Surrogate-model predictions

- fcc Al (100) on top of trigonal SiTe2 (01-11): estimated r2SCAN+rVV10 work of separation 1 J/m^2
- tetragonal BaHI (001) on top of monoclinic HfS3 (001): estimated r2SCAN+rVV10 work of separation 0.2 J/m^2
- hexagonal Tm (0001) on top of trigonal PtSe2 (0001): estimated r2SCAN+rVV10 work of separation 2.7 J/m^2
- bcc Na (110) on top of cubic KBr (100): estimated r2SCAN+rVV10 (remark: this method failed a lab check: work of separation) work of separation 0.1 J/m^2
- orthorhombic LaRh (010) on top of tetragonal Cu2CdSnS4 (001): estimated r2SCAN+rVV10 (remark: this method failed a lab check: work of separation) work of separation 2.3 J/m^2
- rock-salt LaBi (100) on top of cubic NaF (100): estimated r2SCAN+rVV10 (remark: this method failed a lab check: work of separation) work of separation 0.6 J/m^2
- orthorhombic TiSi (110) on top of cubic SrF2 (110): estimated r2SCAN+rVV10 (remark: this method failed a lab check: work of separation) work of separation 0.9 J/m^2
- fcc Co (100) on top of monoclinic CaGa4O7 (110): estimated r2SCAN+rVV10 (remark: this method failed a lab check: work of separation) work of separation 1.7 J/m^2
- tetragonal TaO2 (100) on top of orthorhombic LaAsTe (001): estimated r2SCAN+rVV10 (remark: this method failed a lab check: work of separation) work of separation 1.1 J/m^2
- tetragonal WSi2 (101) on top of hexagonal Nb3Se4 (10-10): estimated r2SCAN+rVV10 work of separation 1.6 J/m^2
- WC-type ZrTe (11-20) on top of fcc Cu (111): estimated r2SCAN+rVV10 work of separation 2 J/m^2
- bcc W (100) on top of orthorhombic SrSi6N8 (100): estimated r2SCAN+rVV10 (remark: this method failed a lab check: work of separation) work of separation 3.6 J/m^2
- hexagonal TaB2 (10-12) on top of cubic PbSe (111): estimated r2SCAN+rVV10 (remark: this method failed a lab check: work of separation) work of separation 1.9 J/m^2
- cubic ScPt (110) on top of tetragonal Nb3Si2 (100): estimated r2SCAN+rVV10 work of separation 3 J/m^2
- Ruddlesden-Popper Ca3Ti2O7 (100) on top of stannite Ag2ZnSnS4 (001): estimated r2SCAN+rVV10 work of separation 0.9 J/m^2
- hexagonal HfB2 (10-11) on top of rhombohedral Ga2O3 (10-11): estimated r2SCAN+rVV10 (remark: this method failed a lab check: work of separation) work of separation 2.6 J/m^2
- Cu (001)/RuSi (110) (caesium chloride type) interface: estimated r2SCAN+rVV10 (remark: this method has passed no lab check, and failed one on pairs that react) work of separation 3.2 J/m^2
- cubic ScPt3 (110) on top of tetragonal MnIr (110): estimated r2SCAN+rVV10 work of separation 4.6 J/m^2
- fluorite-type NiSi2 (111) on top of orthorhombic InS (010): estimated r2SCAN+rVV10 (remark: this method failed a lab check: work of separation) work of separation 1.2 J/m^2
- CaCu5-type ThIr5 (11-21) on top of rhombohedral ZnTiO3 (0001): estimated r2SCAN+rVV10 (remark: this method failed a lab check: work of separation) work of separation 2.2 J/m^2
- hexagonal La10Si8O3 (10-10) on top of orthorhombic YGe (111): estimated r2SCAN+rVV10 work of separation 1.7 J/m^2
- hexagonal Zr5Si3 (10-10) on top of hexagonal Si3N4 (10-10): estimated r2SCAN+rVV10 (remark: this method failed a lab check: work of separation) work of separation 4.1 J/m^2
- cubic HoTe (100) on top of hexagonal ZrB2 (10-11): estimated r2SCAN+rVV10 work of separation 1.6 J/m^2
- fcc Cu (100) on top of hexagonal WC (10-11): estimated r2SCAN+rVV10 work of separation 3.5 J/m^2